BaSr₃ZrVI₁₄ [R3̄m] by ML-r²SCAN+U+rVV10 → effective mass of a hole (m*h) 8.8 m0